These calculated values have been blurred a little, so none is exact.

With the approximate r2SCAN functional, the segregation energy (from the interior of Al0.25Ga0.75N) for interfacial N-site Se in the Al0.25Ga0.75N/GaN(0001) heterostructure (2.85×10¹⁴ per cm²) works out to about -0.2 eV.
Result for the MoSi2N4/BiTeCl vdW heterojunction, approximate r2SCAN+rVV10 with HSE06 band edges level, electron barrier from the lower sheet into the upper: 2.1 eV.
Approximate HSE06 predicts the binding energy (positive if they attract) (between neutral defects) for a vacancy of O next to a vacancy of O in rhombohedral LaAlO3 (R-3c) to be -0.4 eV.
The approximate HSE06+SOC prediction for the hole barrier from the first layer into the second of the Ge0.46875Si0.53125/Ge0.625Si0.375 heterojunction (substrate: Si(001)) is -0.12 eV.
We report the approximate r2SCAN+rVV10 work of separation for trigonal Sc2C (0001) on a rhombohedral MgB9N (0001) substrate (remark: this method failed a lab check: work of separation) as about 3.08 J/m².
Approximate r2SCAN+rVV10 with HSE06 band edges puts the valence offset (film less substrate) for the InSe (0001) (P6_3/mmc)/cubic GaAs (111)B interface at about -1.20 eV.
For a system consisting of Mo with Y in solid solution (550 K), the approximate r2SCAN segregation energy at the deepest site is -1.77 eV.
We consider a complex of interstitial N and S incorporated on the N sublattice in w-AlN, for which the approximate HSE06 metastable transition level above valence band (0/-1) is about 5.22 eV.
At the approximate PBE0 level, the transition level above valence band (+3/+1) for a complex of an O monovacancy and Sb incorporated on the Sn sublattice in rutile SnO2 (No. 136) is 1.9 eV.
With exchange and correlation described by approximate HSE06+SOC, the hole barrier from the first layer into the second for Cd0.5Mg0.5Se/InP on InP(110) is about -0.7 eV.
Note that the approximate r2SCAN+rVV10 with HSE06 band edges conduction offset (film less substrate) for P3121 Te(10-10) on P63/mmc InSe(0001) is 0.0 eV.
For a complex of the F interstitial and Al incorporated on the Zn sublattice in InGaZnO4 (No. 10, an ordered alloy) (remark: F_i can rearrange into a lower defect), the binding energy (positive if they attract) (between neutral defects) expected from approximate HSE06 is 2.82 eV.
When a complex of B incorporated on the Mg sublattice and Al incorporated on the Mg sublattice in MgO (No. 225) (remark: Al_Mg–B_Mg(-1) has rearranged away from the named sites; Al_Mg–B_Mg(-3) can rearrange into a lower defect; Al_Mg–B_Mg(-3) has rearranged away from the named sites; the host may rearrange around Al_Mg–B_Mg(-3); some electrons of Al_Mg–B_Mg(-3) may be the host's own; Al_Mg–B_Mg can rearrange into a lower defect) is treated with approximate HSE06, the transition level below conduction band (-1/-3) is -0.2 eV.
